Machine-learning estimates, not calculations

When interstitial vanadium diffusion in AlAs (q = +2) is calculated with ML-r2SCAN meta-GGA, the migration barrier is 1.68 eV.